Estimates for ideal, clean interfaces

titanium monoboride (101)/titanium diboride (0001) / ML-predicted r²SCAN+rVV10 / work of separation: 6.58 J/m²
nickel(001)/hafnium silicate (100) / ML-predicted r²SCAN+rVV10 (remark: this method failed a lab check: a work of adhesion's change between two substrates) / work of separation: 1.26 J/m²